Provenance: each value below was estimated by a machine-learned model emulating the named method, and none was calculated or measured. Some random noise has been added.

With the estimated r2SCAN+rVV10 functional, the interfacial work of separation for the Cu(111)/TiSi-ended Mn5Si3-type Ti5Si3(0001) boundary decorated with B at 0.44 monolayer coverage (remark: this method has passed no lab check, and failed one on pairs that react) works out to about 3.7 J/m².
[estimated HSE06] The defect binding energy (pair and separate parts all uncharged, positive means bound) for vanadium at an interstitial site paired with one W atom in an interstitial position at nearest-neighbour distance in In0.5Ga0.5As, with In and Ga in alternate (001) planes (the real alloy is mostly random) is 1.8 eV.
As for substitutional N on the Si site placed at the V3Pd-on-Si(110) interface (remark: an idealized interface), the dopant segregation energy (best interface site relative to the semiconductor interior, negative if the interface is preferred) with estimated r2SCAN comes out at -2.6 eV.
Result for Al2O3(11-20) (corundum structure) coated with Pd(001), with Zr at 9.8 atoms per nm² at the boundary (remark: not checked against measurements), estimated r2SCAN level, relaxed film-substrate work of separation: about 2.4 J/m².
The entry for Si occupying one S site immediately neighbouring one Sb atom in place of a host S atom in monolayer MoS2 records the estimated HSE06 complex binding energy (sum of the two neutral formation energies minus that of the neutral pair) as 1.0 eV.
Density functional theory with estimated HSE06 puts the pair binding energy (neutral charge states, negative if unbound) for the nearest-neighbour pair of Hf substituting for Ge and Se occupying one Ge site in SiGe (F-43m) at about 0.9 eV.
For the relaxed work of adhesion of the Ta(110)/ZrN(001) (rock salt structure) interface with a sheet density of 1.1e15 N atoms per cm² (remark: not checked against measurements), estimated r2SCAN yields 1.93 J/m².
For rock salt-type NaCl(110) coated with Mo(110), with F impurities at 6.1e14 cm⁻² at the boundary (remark: not checked against measurements), the work of separation after relaxation expected from estimated r2SCAN is about 0.5 J/m2.
